Calculated results with some random noise added

With approximate HSE06, we obtain for F in interstitial configuration with charge -1 in HfZrO4 (Pc) (ordered ferroelectric) a diffusion barrier (along [0 0 1]) of 1.2 eV.
With approximate HSE06, we obtain for the Ga interstitial with charge +3 in BeO (P63mc) (wurtzite) a migration enthalpy (within the (0 0 1) plane) of 2.83 eV.
Calculations on Cu_i in the +1 charge state in TiO2 (anatase) with approximate HSE06 yield a migration barrier (in all three dimensions) of 0.57 eV.
With approximate r2SCAN, we obtain for the Mn_Ta-V_Ta pair in WC-type TaN a diffusion barrier (within the (0 0 1) plane) of 3.47 eV.
With approximate DFT-r2SCAN, we obtain for vanadium diffusing interstitially in garnet Y$_3$Al$_5$O$_{12}$ (net charge +4, unpaired electrons: 1) (remark: In r2SCAN a form with the displaced host atom further from the guest, or the host further rearranged, lies up to 0.2 eV below the lowest compact form) an E$_{mig}$ for 3D diffusion of 1.56 eV.
With approximate r2SCAN, we obtain for migration of interstitial Si in BN (F-43m) (zinc-blende, charge 0) (remark: At the highest saddle the closed shell isn't the lowest electronic state) an energy barrier for diffusion (excluding formation) (in all three dimensions) of 5.71 eV.
With approximate r2SCAN, we obtain for Ru-site Cu with an adjacent Ru vacancy in Ru (hcp) a migration energy (in all three dimensions) of 2.35 eV.
Calculations on the +2 state of interstitial Zr atoms in YOF (rhombohedral, unpaired electrons: 2) with approximate r2SCAN (remark: In r2SCAN the search met a form with two or more host atoms on other elements' sites, 4.4 eV under the path's top; If the spin changes on the way, to 0 unpaired electrons, the barrier in r2SCAN could be as low as 4.44 eV; If the spin changes on the way, to 0 unpaired electrons, the barrier in HSE06 could be as low as 4.43 eV) yield a migration energy (within the (0 0 1) plane) of 4.69 eV.